Estimated by a model fitted to DFT

Within estimated r²SCAN+rVV10, rhombohedral PtTe(0001) on a trigonal HfTe2(0001) substrate is found to have an interfacial work of separation of 0.44 J/m2.